Properties predicted by machine learning for known or invented materials (not simulated directly)

Formula  Symmetry  Case  Method  Remark  Result
scandium zirconium oxide (Sc2ZrO)  #194  (0001) facet  ML-r²SCAN  -  surface energy 1.4 J/m^2
TiN(001) on La2SiO5(100) (X1 oxyorthosilicate structure)  -  -  ML-r2SCAN+rVV10 with HSE06 band edges  -  E_c − E_F at the interface 1.8 eV
Fm-3m ScSb(100)/F-43m InP(110) stack  -  -  ML-r2SCAN+rVV10 with HSE06 band edges  this method failed a lab check  E_c − E_F at the interface 0.3 eV
Sr2Fe10Hg3Cl40  P-4m2  -  ML-r2SCAN+U+rVV10  -  CBM effective mass 22 m_0
BaSe2S2O6F6  C2/c  -  ML-r2SCAN and r2SCAN+rVV10  -  ion-clamped dielectric constant 2.5
strontium niobium vanadium oxide (Sr2NbVO6)  #141  -  ML-r²SCAN  -  predicted band gap 0.1 eV
Pb3Ir/a-Al2O3 interface  -  -  ML-r²SCAN  a learned potential made the glass; this method failed a lab check  effective workfunction Φ_eff 4.1 eV
Ac2BiO2  Cmce  (112) surface  ML-r²SCAN  -  surface energy 0.7 J/m^2